crystal  method  interface energy [J/m²]
YSn₃/Ge(110) stack  ML-r2SCAN  0.25
ScSi/Ga₂AsP(110) stack  ML-r2SCAN  -0.21